| formula | symmetry | theory | result |
|---|---|---|---|
| rhombohedral Mg2Al3MoS8 | R-3m | ML-HSE06+D3 | enthalpy of formation -1.27 eV per atom |
| Immm Rb2PtS2(011) on Fm-3m NiO(100) | - | ML-r2SCAN+rVV10 with HSE06 band edges | VBM of the film relative to the substrate 0.99 eV |